ML-r2SCAN+rVV10 predicts that amorphous Ge40C36Si24 oxide (remark: a learned potential made the glass) has a dens. of 3.01 g/cm³.

ML-DFT-r2SCAN predicts that TiAl3 on InP(110) has an interface energy E_int of 0.88 J m-2.